Estimated by a model fitted to DFT

| Compound | Functional | Remark | Ideal work of separation [J m-2] |
|---|---|---|---|
| La(001)/anti-rutile-structured Ti2N(110) | ML-predicted r2SCAN+rVV10 | this method has passed no lab check, and failed one on pairs that react | 2.47 |
| tetragonal PbTiO3(210) covered by tetragonal BaTiO3(210) | ML-predicted r2SCAN+rVV10 | - | 3.08 |
| P63/mmc AuSn(10-11) on I41/amd TbAsO4(100) | ML-predicted r2SCAN+rVV10 | this method failed a lab check: work of separation | 0.57 |
| hexagonal BaAgP(0001) covered by orthorhombic ZrTe5(010) | ML-predicted r2SCAN+rVV10 | this method failed a lab check: work of separation | 0.63 |
| Pm-3n V3Sb(100) on Fm-3m ZrN(100) | ML-predicted r2SCAN+rVV10 | - | 2.86 |
| P63/m Nb3Te4(10-10) on Pnma YAlO3(001) | ML-predicted r2SCAN+rVV10 | this method failed a lab check: work of separation | 1.08 |
| Hf(0001)/molybdite-structured MoO3(100) | ML-predicted r2SCAN+rVV10 | this method failed a lab check: a work of adhesion's change between two substrates | 4.98 |
| rhombohedral Sb(01-15) covered by hexagonal TaSi2(10-11) | ML-predicted r2SCAN+rVV10 | - | 1.47 |
| orthorhombic CuTe(001) covered by L21 Co2FeAl(110) | ML-predicted r2SCAN+rVV10 | - | 1.25 |
| tetragonal Ti2N(110) covered by α-MoGe2(001) | ML-predicted r2SCAN+rVV10 | - | 4.24 |
| Fm-3m Co2MnGa(100) on Pm-3m HfIr3(100) | ML-predicted r2SCAN+rVV10 | - | 6.71 |
| Ce(111)/wurtzite-structured AlN(11−20) | ML-predicted r2SCAN+rVV10 | this method failed its lab check | 2.28 |
| P63/m Nb3Se4(10-10) on F-43m CdS(110) | ML-predicted r2SCAN+rVV10 | this method failed a lab check: work of separation | 0.89 |
| Au(001)/W-terminated CuAl2-structured W2B(001) | ML-predicted r2SCAN+rVV10 | this method has passed no lab check, and failed one on pairs that react | 4.05 |
| Au(001)/In2O3(11−20) (corundum type) | ML-predicted r2SCAN+rVV10 | this method failed a lab check: a work of adhesion's change between two substrates | 1.09 |
| tetragonal PtS(001) covered by trigonal SiO2(01-11) | ML-predicted r2SCAN+rVV10 | - | 1.07 |